Surrogate-model predictions

[ML-predicted r2SCAN+rVV10] P-3m1 Sc2C(0001) on P213 PdGa(111): work of separation per unit area = 3.37 J/m2
[ML-predicted r2SCAN+rVV10] anti-anatase-type Mo2N(101) with a La(111) overlayer (remark: this method has passed no lab check, and failed one on pairs that react): interface separation energy = 3.45 J/m2
[ML-predicted r2SCAN+rVV10] MgAu(110) (Pm-3m) covered by CoSi2(110) (Fm-3m): work of separation per unit area = 2.28 J/m2
[ML-predicted r2SCAN+rVV10] Cu3Au(100) (Pm-3m) covered by Ru(10-10) (P63/mmc): work of separation per unit area = 4.1 J/m2